Values estimated by a neural network for known or invented materials (not calculations).

When the interchange of one Ge atom and one Sc atom in Sc2GeO5 [C2/c, #15] (charge: 0) is calculated with ML-r2SCAN, the formation energy of a pair of neighbouring anti-site defects is 1.8 eV.

We ran ML-r2SCAN on a (0001)-oriented AlMo3Ti2 surface [P6_3/mmc, #194] and found that its work function is 4.0 eV.

We ran ML-DD-RSH-CAM on the V_{P} defect in CdSiP2 chalcopyrite (remark: further charges may be stable) and found that its transition level ε(+1/0) measured from the VBM is 0.9 eV.

When Ir(001) on Ti-ended Ti2SC(0001) (211 MAX structure) is calculated with ML-r2SCAN+rVV10 (remark: this method failed a lab check), the work of separation is 6.3 J/m2.